1. In2Bi2Ba(302) slab in Pnma, #62: ML-r2SCAN WF 3.66 eV
2. ZnAu3Ba3(312) slab in C2/m, #12: ML-r2SCAN WF 2.42 eV
3. PdTi2Eu3Ca2O9(0001) slab in R3m, #160: ML-r2SCAN WF 3.06 eV
4. Zr3Nd2(01-11) slab in R-3m, #166: ML-r2SCAN WF 3.15 eV